# Output of a DFT surrogate for real and hypothetical materials (not simulated directly)

ML-r²SCAN run on Ti₅HgSb₃ (P6₃/mcm) finished: plasma frequency ω_p = 2.16 eV
ML-r²SCAN run on YHfFe₁₀ (Pmmm) finished: plasma frequency ω_p = 3.91 eV